Estimates, from a fitted model

Each compound, then its ML-estimated bulk modulus [GPa]
Ti0.24V0.76 (Im-3m), 141
Pr2Ti2O7, 169
ScGaTeO$_{6}$, 186
Mg3Bi1.8Sb0.2, 40.0
OsPt$_{2}$, 324
I$_{2}$SnBr$_{6}$, 9.9
CrTaS$_{4}$, 47.6
GdCoO$_{3}$, 177
SiBMo (Cmcm), 239
SrAl$_{12}$Ru$_{4}$, 118
Fe2PdO4, 174
tetragonal CuErSeO (P4/nmm), 95
Ti2CSe, 172
PrFeMoO, 121
PCl$_{2}$Se$_{2}$N$_{3}$, 10.7
MnB$_{2}$O$_{4}$, 193
Lu$_{15}$In$_{12}$Mo$_{3}$Ir$_{7}$, 99
TiV2, 138
cubic Rb$_{0.96}$K$_{0.04}$Cl (Pm$\bar{3}$m), 16.9
hexagonal WC$_{2}$ (P6$_{3}$/mmc), 396
Ca(WO3)2, 124
hexagonal In$_{1.5}$Si$_{0.5}$Mo (P6$_{2}$22), 127
Ta$_{0.75}$W$_{0.25}$, 217
Co$_{3}$Sb$_{7}$, 108